a-SiO2/a-HfO2 (oxide layer: 50% Al + 50% V) by ML-DFT (r2SCAN) (remark: a learned potential made the glass; this method failed a lab check; the HfO2 is largely crystalline) => threshold-voltage change (ΔVTH) 0.029 V
gold(001)/tungsten disilicide (101) (molybdenum disilicide type) stack by ML-r2SCAN+rVV10 (remark: this method failed a lab check) => interface separation energy 2.84 J m⁻²
NiAl(110) on NaTaO3(001) (orthorhombic perovskite structure) by ML-r2SCAN+rVV10 (remark: this method failed a lab check) => interface separation energy 1.01 J m⁻²
a-(Al2O3)0.419(SiO2)0.45(Y2O3)0.132 by ML-DFT (r2SCAN) (remark: a learned potential made the glass) => formation energy -3.18 eV atom⁻¹
Pb16Zr12Ir3OsO48(10-2) surface (space group P1) by ML-DFT (r2SCAN) => surface energy per unit area 0.99 J m⁻²
a-Si0.64La0.25Hf0.11O1.141N0.489 by an ML model of a learned potential => dens. 4.28 g/cm3
cesium lithium manganese arsenide (CsLiMnAs2) (space group I-4m2) by ML-DFT (r2SCAN) => modulus of rigidity 17.6 GPa
Cd0.4375Hg0.5625S–Ga0.75Al0.25As heterointerface, pseudomorphic on InP(001) by ML-HSE06 + SOC (remark: this method failed a lab check) => conduction band offset ΔEc (positive if lower in Hg0.5625Cd0.4375S) 0.92 eV
Cu8SiS6 (space group Pmn21) by ML-DFT (r2SCAN) => high-frequency dielectric constant 9.1
C8Li7NO6 (space group P21/m) by ML-r2SCAN+rVV10 => hole effective mass mh* 4.8 m_0
hexagonal indium nitride (10-10) with a hexagonal nickel antimonide (10-11) overlayer by ML-r2SCAN+rVV10 with HSE06 band edges (remark: this method failed a lab check) => ΦBn -0.66 eV
lanthanum strontium selenide (La8Sr5Se) (space group I-4), (001) surface plane by ML-DFT (r2SCAN) => surface energy per unit area 0.56 J m⁻²
nickel rhodium germanide (NiRhGe6) (space group Pmmn) by ML-DFT (r2SCAN) => bulk modulus B 111 GPa
Mg4TaPt5 (space group P4/mmm) by ML-DFT (r2SCAN) => ωp 5.74 eV
a-Fe69P26S5 by ML-DFT (r2SCAN) (remark: a learned potential made the glass; the modulus is about 15% above a fully relaxed glass's) => Young's modulus of elasticity 145 GPa
rubidium indium molybdate (space group C2/m) by ML-r2SCAN+rVV10 => conduction-band effective mass 4.4 m_0
Mg(0001) on In2O3(0001) (corundum structure) by ML-r2SCAN+rVV10 (remark: this method failed a lab check) => interface separation energy 2.16 J m⁻²
Al2TeSe2 (space group Cmc21) by ML-HSE06 with spin-orbit coupling where it matters, over all directions => conduction-band effective mass 0.39 m_0
ZnGaPS (space group Pmn21), Al replacing Zn (Al_{Zn}) by an ML model of the study of a defect (r2SCAN, against HSE06's band edges, with one trapped carrier's self-interaction removed) (remark: further charges may be stable) => formation energy of the defect with the Fermi level at mid-gap, under growth conditions that favour it 0.27 eV
CuGa2AsS2 (space group I-4m2), C replacing Ga (C_{Ga}), in the growth limit that most favours this defect by ML-r2SCAN with HSE06 band edges (remark: further charges may be stable) => defect formation energy at mid-gap 2.61 eV
yttrium palladium germanide (Y2Pd2Ge) (space group Immm) by ML-DFT (r2SCAN) => predicted bandgap energy 0.00 eV
calcium oxide(210) surface (space group I4/m) by ML-DFT (r2SCAN) => surface energy per unit area 0.76 J m⁻²
Mg4Rh7P6 (space group Im-3m), (321) surface by ML-RPBE => DFT-RPBE CO adsorption energy -1.34 eV
LiVP2S6 (space group P1), Li_{i} diffusion, ion charge: 1, path: the easiest by ML-HSE06 on a learned potential's paths => migration energy ΔEm 0.47 eV